MgHf<sub>4</sub>SnC<sub>2</sub> in P-6m2, No. 187; ML-r2SCAN; bulk elastic modulus: 124 GPa
CuMoTeO6 in P21212; ML-r2SCAN+U; bulk elastic modulus: 60 GPa
Rb2CoPdO4 in Amm2; ML-r2SCAN+U; bulk elastic modulus: 38.0 GPa
Ba<sub>6</sub>Zn<sub>2</sub>In in Immm, No. 71; ML-r2SCAN; bulk elastic modulus: 14.4 GPa